| formula | symmetry | method | surface formation energy [J/m^2] |
|---|---|---|---|
| Pt$_{2}$InSb (11$\bar{2}$0) surface | P$\bar{6}$m2 | ML-r2SCAN+rVV10 | 1.29 |
| Al$_{7}$BN$_{8}$ (010) surface | Cm | ML-r2SCAN+rVV10 | 2.37 |
| ScRhAl (101) surface | Pnma | ML-r2SCAN meta-GGA | 1.56 |
| La$_{3}$AlC$_{3}$ (101) surface | Pnma | ML-r2SCAN meta-GGA | 0.86 |
| MgMnZn$_{2}$ (111) surface | P4/mmm | ML-r2SCAN meta-GGA | 1.06 |
| MgZnSnO$_{4}$ (100) surface | Imma | ML-r2SCAN meta-GGA | 1.45 |
| CaCo$_{2}$Pt$_{2}$ (101) surface | I4/mmm | ML-r2SCAN meta-GGA | 1.44 |
| Sc$_{3}$CoRh$_{2}$ (111) surface | P4/mmm | ML-r2SCAN+rVV10 | 2.21 |